Al0.75Ga0.25As/In0.875Ga0.125As0.6875P0.3125, pseudomorphic on GaAs0.9375P0.0625(001) / ML-HSE06+SOC (remark: this method failed a lab check) / hole barrier from the first layer into the second: -0.55 eV
β-Al1.25Ga0.75O3/β-Al0.75In0.25GaO3, pseudomorphic on β-Ga2O3(−201) / an ML model of a dielectric-dependent hybrid+SOC (remark: this method failed a lab check) / hole barrier from the first layer into the second: -0.33 eV
amorphous N61Si30H9 at 2.577 g/cm³ / ML-r2SCAN+rVV10 (remark: a learned potential made the glass) / formation energy: -0.92 eV/atom
Sb on top of ZnSe(001) / ML-DFT (r2SCAN) / interface energy: 0.67 J/m²
Tb3ONSe2 (C2/m, no. 12), Bi(Se) defect / ML-DD-RSH-CAM (remark: further charges may be stable; 4f levels left out) / transition level above valence band (0/-1): 1.87 eV
amorphous La67Nb33 oxide / ML-r2SCAN+rVV10 (remark: a learned potential made the glass) / formation energy: -3.50 eV/atom
Se0.89As0.08P0.03 glass / ML-r2SCAN with HSE06's shift (remark: a learned potential made the glass; this method failed a lab check) / predicted Tauc gap: 1.48 eV
MgInSiN3 (Pna21, no. 33) / ML-DFT (r2SCAN) / electronic permittivity by r2SCAN: 4.88